Values estimated by a neural network for possibly hypothetical materials (not first-principles results).

| Formula | Symmetry | Case | Functional | Solution energy relative to the elemental solute [eV] |
|---|---|---|---|---|
| lanthanum | P63/mmc | single magnesium impurity atom | ML-r2SCAN meta-GGA | -0.10 |